Machine-learning estimates for known or invented materials (not calculations)

* crystalline RuW/amorphous HfO2 interface, interfacial oxygen 2 nm⁻²: ML-r2SCAN meta-GGA (remark: a learned potential made the glass; this method failed a lab check) effective workfunction Φ_eff 4.41 eV
* Ir3Al/amorphous SiO2 interface: ML-r2SCAN meta-GGA (remark: a learned potential made the glass; this method failed a lab check) effective workfunction Φ_eff 4.62 eV
* Au3Al/amorphous ZrO2 interface, interfacial oxygen 4.5 nm⁻²: ML-r2SCAN meta-GGA (remark: a learned potential made the glass; this method failed a lab check) effective workfunction Φ_eff 4.82 eV
* largely disordered BaZr on amorphous Al2O3: ML-r2SCAN meta-GGA (remark: a learned potential made the glass; this method failed a lab check) effective workfunction Φ_eff 3.14 eV